Machine-learning estimates, not calculations

| Formula | Case | Functional | Result |
|---|---|---|---|
| monoclinic ZrO2 | nearest-neighbour pair of the Ba_Zr substitutional defect and a single W atom replacing Zr | estimated HSE06 | binding energy (positive if they attract) (Ba_Zr(+1) + W_Zr(+2) → Ba_Zr–W_Zr(+3)) -0.17 eV |
| 3C-SiC | Lu on C's site next to interstitial K | ML-predicted HSE06 | binding energy in the neutral charge state 1.45 eV |
| ZB InP | nearest-neighbor pair of a Nb atom occupying an In site and Mg at an In site | estimated HSE06 | defect-pair binding energy for Mg_In(-1) + Nb_In(0) → Mg_In–Nb_In(-1) 0.02 eV |
| α-quartz SiO2 | S_O substitutional defect directly beside the Ga_O substitutional defect | ML-HSE06 | energy released by the reaction Ga_O(-1) + S_O(0) → Ga_O–S_O(-1) 0.7 eV |